ML estimates for real and hypothetical materials (not simulated directly)

Formula	Symmetry	Case	Method	Remark	(+/0) charge transition level above the VBM [eV]
Nb3SBr7	P3m1	interstitial H	ML-DD-RSH-CAM	further charges may be stable	0.88